These calculated values have been blurred a little, so none is exact

approximate r2SCAN predicts that molybdenum migration by the interstitial mechanism in BN [F-43m] (zinc-blende, charge +2) has a diffusion barrier (in all three dimensions) of 1.48 eV.
approximate r2SCAN gives interstitial Cu atoms with charge +1 in SiGe, ordered as zinc blende (the real alloy is random) (remark: The lowest form's or the saddle's largest moves, in the smaller cell and then in HSE06, add up to over 0.8 Å, so HSE06's value is less sure) a rate-limiting migration barrier (in all three dimensions) of 0.14 eV.
approximate r2SCAN predicts that the Bi_Si–V_Si complex carrying total charge -1 in silicon (unpaired electrons: 2) (remark: If the spin changes on the way, to 0 unpaired electrons, the barrier in r2SCAN could be as low as 1.65 eV; If the spin changes on the way, to 0 unpaired electrons, the barrier in HSE06 could be as low as 1.52 eV) has a migration barrier (in all three dimensions) of 1.76 eV.
approximate r2SCAN predicts that F in interstitial configuration in ZrN [Fm-3m] (rock-salt) has a migration barrier (in all three dimensions) of 2.05 eV.
approximate HSE predicts that vanadium hopping between interstitial positions in garnet YAG [Ia$\bar{3}$d] (net charge +4, unpaired electrons: 1) (remark: In r2SCAN a form with the displaced host atom further from the guest, or the host further rearranged, lies up to 0.2 eV below the lowest compact form) has an energy barrier for three-dimensional migration of 1.11 eV.
approximate HSE06 gives the +1 state of interstitial H in SrTiO3 [I4/mcm] (tetragonal) a kinetic barrier to long-range diffusion (in all three dimensions) of 0.24 eV.
approximate HSE06 gives Br on interstitial sites, q = -1 in Sc2O3 [Ia-3] (bixbyite) (remark: In r2SCAN a form with the displaced host atom further from the guest, or the host further rearranged, lies up to 1.2 eV below the lowest compact form) an energy barrier for diffusion (excluding formation) (in all three dimensions) of 1.4 eV.
approximate r2SCAN predicts that Mn atom at an interstitial site carrying total charge +3 in LiTaO3 (rhombohedral, unpaired electrons: 4) has an activation energy for migration (within the (0 0 1) plane) of 1.57 eV.